These calculated values have been blurred a little, so none is exact.

Entry for a Li substitutional on Zn complexed with a Cu substitutional on Zn in ZnO (remark: Li_Zn probably holds its hole too weakly here): approximate DFT-r2SCAN binding energy Eb ((Cu_Zn-Li_Zn)^{0} formed from Cu_Zn^{+} + Li_Zn^{-}, positive if bound) = 0.52 eV.
Within the approximate DFT-r2SCAN approximation, the binding energy Eb ((O_N-Si_Al)^{0} formed from O_N^{-} + Si_Al^{+}, positive if bound) for a Si substitutional on Al complexed with an O substitutional on N in AlN takes the value about 1.8 eV.
The table lists the approximate DFT-r2SCAN binding energy Eb ((Al_Si-P_Si)^{0} formed from Al_Si^{-} + P_Si^{+}, positive if bound) for a P substitutional on Si complexed with an Al substitutional on Si in sinoite (Si2N2O) as about 1.0 eV.
The approximate DFT-HSE06 value of the binding energy Eb (Fermi energy at the conduction band edge, positive if bound) for F on O's site next to Sb on Sn's site in rutile SnO2 (P42/mnm) is about -0.58 eV.
The approximate DFT-HSE06 binding energy Eb ((Fe_Ga-Li_Ga)^{-} formed from Fe_Ga^{0} + Li_Ga^{-}, positive if bound) for Fe on Ga's site next to Li on Ga's site in wurtzite GaN (P63mc) is about 0.1 eV.
Modelling Cl on C's site next to a vacancy of Si in 4H-SiC (P63mc) (remark: v_Si can rearrange into a lower defect) with approximate DFT-r2SCAN, one finds that the binding energy Eb ((Cl_C-V_Si)^{-} formed from Cl_C^{+} + V_Si^{2-}, positive if bound) is 6.77 eV.
Approximate DFT-HSE06 puts the binding energy Eb ((Zn_Cu-Zn_Cu)^{+} formed from Zn_Cu^{0} + Zn_Cu^{+}, positive if bound) for a Zn substitutional on Cu complexed with a Zn substitutional on Cu in cuprite (Cu2O) at -0.04 eV.
For interstitial Ni complexed with substitutional Zn in Si, the approximate DFT-HSE06 binding energy Eb (Fermi energy at mid-gap, positive if bound) is about 0.74 eV.
Based on approximate DFT-r2SCAN, the binding energy Eb ((Al_Si-O_i)^{-} formed from Al_Si^{-} + O_i^{0}, positive if bound) for interstitial O complexed with an Al substitutional on Si in β-Si3N4 is estimated at 0.37 eV.
Result for Al on Hf's site next to Ta on Hf's site in HfO2 (Pca21) (remark: some electrons of Al_Hf–Ta_Hf(-8) may be the host's own; Al_Hf–Ta_Hf(-8) may not be converged; some electrons of Ta_Hf(-5) may be the host's own; Ta_Hf(-5) may not be converged), approximate DFT-HSE06 level, binding energy Eb ((Al_Hf-Ta_Hf)^{8-} formed from Al_Hf^{-} + Ta_Hf^{5-} + 2 e⁻, positive if bound): about -0.34 eV.
The short answer is that the approximate PBE0 binding energy Eb ((C_O-In_Hf)^{5+} formed from C_O^{6+} + In_Hf^{-}, positive if bound) for C on O's site next to In on Hf's site in monoclinic HfO2 (P21/c) (remark: the host may rearrange around C_O–In_Hf(+5); the host may rearrange around C_O(+6); C_O(+6) may not be converged) is 2.23 eV.
For the binding energy Eb ((C_O-Ca_Hf)^{3-} formed from C_O^{-} + Ca_Hf^{2-}, positive if bound) for C on O's site next to Ca on Hf's site in monoclinic HfO2 (P21/c), the approximate DFT-HSE06 value is about -0.5 eV.
Approximate DFT-r2SCAN predicts the binding energy Eb ((Al_B-Mg_B)^{+} formed from Al_B^{0} + Mg_B^{+}, positive if bound) for a Mg substitutional on B complexed with an Al substitutional on B in h-BN (remark: Al_B–Mg_B(+1) has rearranged away from the named sites) to be 0.87 eV.
Based on approximate PBE0, the binding energy Eb ((Cl_O-H_i)^{2+} formed from Cl_O^{+} + H_i^{+}, positive if bound) for interstitial H complexed with a Cl substitutional on O in beta-Ga2O3 is estimated at about -0.6 eV.
In the case of interstitial F complexed with a Sn substitutional on In in bixbyite In2O3 (Ia-3) (remark: Sn_In–F_i(+1) is lower with its parts further apart; F_i(+1) can rearrange into a lower defect; F_i can rearrange into a lower defect), the binding energy Eb (Fermi level at the host's own trapped hole's level, positive if bound) from approximate DFT-HSE06 is -0.50 eV.
With exchange and correlation described by approximate DFT-r2SCAN, the binding energy Eb ((Ti_Hf-O_i)^{3-} formed from Ti_Hf^{-} + O_i^{2-}, positive if bound) for an O self-interstitial complexed with a Ti substitutional on Hf in monoclinic HfO2 (P2_1/c) is -0.2 eV.
